Neural-network predictions for materials that may not exist (not first-principles results):

When intermetallic Fe₂Ag₃Sn₁₈Pt₂₁ (#216) is calculated with ML-r²SCAN, the sunlight absorbed by an opaque piece is 40 %.